Estimates for ideal, clean interfaces

[ML-r²SCAN+rVV10] P63/mmc Ru(0001) on P63/mmc Co(0001): work of separation = 4.7 J/m²
[ML-r²SCAN+rVV10] P4/mmm MnAl(001) on I41/amd BaCu2O2(001) (remark: this method failed a lab check: work of separation): work of separation = 1.9 J/m²
[ML-r²SCAN+rVV10] Fm-3m Th(100)/Pna21 MgGeN2(100) junction (remark: this method failed a lab check: work of separation): work of separation = 2.4 J/m²
[ML-r²SCAN+rVV10] interface between Sc(0001) and Ta2Si(101) (remark: this method has passed no lab check, and failed one on pairs that react): work of separation = 3.5 J/m²
[ML-r²SCAN+rVV10] P63/mcm Ti5Si3(10-11)/Fm-3m Co(100) junction: work of separation = 4.4 J/m²
[ML-r²SCAN+rVV10] Fm-3m Ag(100)/P-3m1 TiTe2(0001) junction: work of separation = 1 J/m²
[ML-r²SCAN+rVV10] P-3m1 Nd2O3(01-11)/R-3m YOF(01-12) junction: work of separation = 1.5 J/m²
[ML-r²SCAN+rVV10] Fm-3m Li2S(110)/P4/nmm PrOCl(001) junction: work of separation = 0.3 J/m²
[ML-r²SCAN+rVV10] Im-3m Fe(111)/I-42d SiO2(001) junction (remark: this method failed a lab check: work of separation): work of separation = 2.2 J/m²
[ML-r²SCAN+rVV10] Fm-3m Co2MnSi(211) on Fm-3m Pt(100): work of separation = 4.6 J/m²
[ML-r²SCAN+rVV10] I4/mmm ZrAl3(001)/Cmcm NiB(111) junction: work of separation = 3 J/m²
[ML-r²SCAN+rVV10] Pm-3m YZn(111) on F-43m BN(111)B (remark: this method failed a lab check: work of separation): work of separation = 3.7 J/m²
[ML-r²SCAN+rVV10] P-62m TaN(10-10)/Cmc21 BaZnF4(110) junction (remark: this method failed a lab check: work of separation): work of separation = 1.9 J/m²
[ML-r²SCAN+rVV10] P-3m1 TiSe2(0001)/Cmc21 WP2(010) junction: work of separation = 0.3 J/m²
[ML-r²SCAN+rVV10] Cmcm ZrGe2(010)/P63/mmc Mg(0001) junction: work of separation = 2.1 J/m²
[ML-r²SCAN+rVV10] interface between Ca(111) and Ga-ended Ti2GaC(0001) (remark: this method has passed no lab check, and failed one on pairs that react): work of separation = 2 J/m²
[ML-r²SCAN+rVV10] Cmcm HfSi2(001) on R-3m BaTiF6(10-10) (remark: this method failed a lab check: work of separation): work of separation = 0.7 J/m²
[ML-r²SCAN+rVV10] interface between Pb(111) and CaF2(111) (remark: this method failed a lab check: a work of adhesion's change between two substrates): work of separation = 0.3 J/m²
[ML-r²SCAN+rVV10] P63/mmc PtSb(10-11)/Pm-3m ScPd3(100) junction: work of separation = 3 J/m²
[ML-r²SCAN+rVV10] P-6m2 MoP(10-10)/Fm-3m Pt(111) junction: work of separation = 4 J/m²
[ML-r²SCAN+rVV10] Pna21 MgGeN2(010) on P63/mmc K3As(0001): work of separation = 0.6 J/m²
[ML-r²SCAN+rVV10] P63/mcm Y5Si3(0001)/P6/mmm LaCu2(0001) junction: work of separation = 2.7 J/m²
[ML-r²SCAN+rVV10] P4/mmm Ba2Nb5O9(001)/Pm-3m BaSnO3(110) junction (remark: this method failed a lab check: work of separation): work of separation = 2 J/m²
[ML-r²SCAN+rVV10] interface between Sr(001) and LiGaO2(100) (remark: this method failed a lab check: a work of adhesion's change between two substrates): work of separation = 2.2 J/m²
[ML-r²SCAN+rVV10] Pm-3m NiAl(111) on I4/mmm Sr2ZnN2(110) (remark: this method failed a lab check: work of separation): work of separation = 2.2 J/m²
[ML-r²SCAN+rVV10] R-3m KErTe2(10-14) on F-43m CdTe(110): work of separation = 0.5 J/m²
[ML-r²SCAN+rVV10] Pm-3m Ti3AlN(100)/P4/nmm TaMoN(001) junction: work of separation = 2.3 J/m²
[ML-r²SCAN+rVV10] P213 RhSi(111)/Pm-3n V3Sb(111) junction: work of separation = 5 J/m²
[ML-r²SCAN+rVV10] I4/mcm Fe2B(101)/Pnma NiGe(001) junction: work of separation = 3.3 J/m²
[ML-r²SCAN+rVV10] Fm-3m Pt(111)/Fm-3m Li3Sb(111) junction (remark: this method failed a lab check: work of separation): work of separation = 1.9 J/m²
[ML-r²SCAN+rVV10] Pnnm CrB4(101)/P-43m Cu3VS4(100) junction (remark: this method failed a lab check: work of separation): work of separation = 1.4 J/m²
[ML-r²SCAN+rVV10] Fm-3m LaMg3(110)/Cmc21 Ge2ON2(110) junction (remark: this method failed a lab check: work of separation): work of separation = 2.8 J/m²